According to ML-r2SCAN, the (11-1) surface of Sr4MgAg (P21/m) has a γ_surf of 0.45 J/m2.